Estimated by a model fitted to DFT

Formula & Method & Remark & W$_{sep}$ [J/m²] \\
\hline
Fm$\bar{3}$m Ir (111)/R$\bar{3}$m Bi$_{2}$Se$_{3}$ (0001) & surrogate r2SCAN+rVV10 & this method failed a lab check: work of separation & 1.22 \\
I4/mmm Pt$_{2}$Si (101)/Fm$\bar{3}$m NdSe (100) & surrogate r2SCAN+rVV10 & - & 2.08 \\
Im-3m Li(110) on I4/mmm Y2BiO2(101) & surrogate r2SCAN+rVV10 & - & 1.49 \\
Im$\bar{3}$m Ta (110)/Pnma TiB (001) & surrogate r2SCAN+rVV10 & - & 4.9 \\
P6/mmm TaB$_{2}$ (10$\bar{1}$2)/F$\bar{4}$3m InAs (110) & surrogate r2SCAN+rVV10 & this method failed a lab check: work of separation & 1.92 \\
Pb (111)/Sn-terminated SrSnO$_{3}$ (010) (orthorhombic perovskite type) stack & surrogate r2SCAN+rVV10 & this method failed a lab check: a work of adhesion's change between two substrates & 0.94 \\
K (110)/B-terminated MoB$_{2}$ (0001) (rhombohedral MoB$_{2}$ type) stack & surrogate r2SCAN+rVV10 & this method has passed no lab check, and failed one on pairs that react & 1.67 \\
R$\bar{3}$m TlBiTe$_{2}$ (0001)/P2$_{1}$/m PbTi$_{3}$O$_{7}$ (101) & surrogate r2SCAN+rVV10 & - & 0.36 \\
P6$_{3}$/mmc Zn (0001)/P6/mmm BaAg$_{5}$ (0001) & surrogate r2SCAN+rVV10 & - & 1.64 \\
F$\bar{4}$3m LiZnN (110)/Fd$\bar{3}$m Ge (111) & surrogate r2SCAN+rVV10 & - & 1.56 \\
Fm$\bar{3}$m GdSb (100)/Fm$\bar{3}$m Au (100) & surrogate r2SCAN+rVV10 & - & 1.81 \\
Fm$\bar{3}$m TaN (100)/Pm$\bar{3}$n Mo$_{3}$Ga (100) & surrogate r2SCAN+rVV10 & - & 3.42 \\
Cmcm YSi (010)/P6$_{3}$mc ZnS (0001)B & surrogate r2SCAN+rVV10 & this method failed a lab check: work of separation & 1.54 \\
I-42d CuInS2(101) on I41/a CaZnF4(112) & surrogate r2SCAN+rVV10 & - & 0.72 \\
R-3c Fe2O3(01-12) on P3121 AlPO4(10-10) & surrogate r2SCAN+rVV10 & - & 1.01 \\
Fm$\bar{3}$m PaN (111)/P6$_{3}$/mmc Pt$_{2}$B (10$\bar{1}$0) & surrogate r2SCAN+rVV10 & - & 4.6 \\
Y (0001)/CaTiO$_{3}$ (001) (orthorhombic perovskite type) stack & surrogate r2SCAN+rVV10 & this method failed a lab check: a work of adhesion's change between two substrates & 2.24 \\
Pmmn Cu$_{3}$Al (100)/P3$_{1}$12 V$_{6}$C$_{5}$ (0001) & surrogate r2SCAN+rVV10 & - & 3.92 \\
P63/mmc Ti(10-11) on P21212 Pd7Se4(010) & surrogate r2SCAN+rVV10 & - & 4.17 \\
R$\bar{3}$c LaCuO$_{3}$ (01$\bar{1}$2)/P2$_{1}$/m ZrSe$_{3}$ (001) & surrogate r2SCAN+rVV10 & this method failed a lab check: work of separation & 0.63 \\
P6$_{3}$/mmc Tc (0001)/Pm$\bar{3}$m ScRh$_{3}$ (100) & surrogate r2SCAN+rVV10 & - & 4.94 \\
Ta(110) on LiF(110) (rock salt structure) & surrogate r2SCAN+rVV10 & this method failed a lab check: a work of adhesion's change between two substrates & 0.76 \\
R32 Ni$_{3}$S$_{2}$ (01$\bar{1}$2)/Pa$\bar{3}$ CuS$_{2}$ (100) & surrogate r2SCAN+rVV10 & - & 1.84 \\
R$\bar{3}$m Bi$_{3}$Se$_{4}$ (0001)/I$\bar{4}$2m Cu$_{2}$CdSnTe$_{4}$ (101) & surrogate r2SCAN+rVV10 & this method failed a lab check: work of separation & 0.37 \\
R$\bar{3}$m MoB$_{2}$ (01$\bar{1}$2)/P4$_{2}$/mnm CrO$_{2}$ (110) & surrogate r2SCAN+rVV10 & - & 2.64 \\
Pm$\bar{3}$m LaSn$_{3}$ (110)/Pnnm Ti$_{2}$Se (100) & surrogate r2SCAN+rVV10 & - & 2.45 \\
I4/mcm Ta$_{2}$Si (112)/P$\bar{6}$m2 GaSe (0001) & surrogate r2SCAN+rVV10 & this method failed a lab check: work of separation & 1.32 \\
Pm-3m YMg(111) on Fm-3m Pb(111) & surrogate r2SCAN+rVV10 & - & 1.98 \\
P6$_{3}$/m Nb$_{3}$Te$_{4}$ (10$\bar{1}$0)/Fm$\bar{3}$m CdF$_{2}$ (110) & surrogate r2SCAN+rVV10 & this method failed a lab check: work of separation & 1.3 \\
P6$_{3}$mc MgTe (10$\bar{1}$0)/Pnma Sn$_{2}$S$_{3}$ (001) & surrogate r2SCAN+rVV10 & - & 0.26 \\
Fm$\bar{3}$m ThN (111)/R$\bar{3}$m RbDyO$_{2}$ (10$\bar{1}$4) & surrogate r2SCAN+rVV10 & this method failed a lab check: work of separation & 1.63 \\
P4/mbm Hf3Ge2(110) on P63/mmc Tm(10-11) & surrogate r2SCAN+rVV10 & - & 3.26 \\